Task: estimate the ML-r²SCAN result for Pr2Ta2O7I2 in P-3.
Answer: stiffness coefficient c11 176 GPa

Task: estimate the ML-r²SCAN result for SrRuCuSi2 in I-4m2.
Answer: stiffness coefficient c11 178 GPa

Task: estimate the ML-r²SCAN result for La2Ag4CuGa3 in P-4m2.
Answer: stiffness coefficient c11 111 GPa

Q: What does ML-r2SCAN+U give for SrNiTi(VO4)3 in R3?
A: The stiffness coefficient c11 is 123 GPa.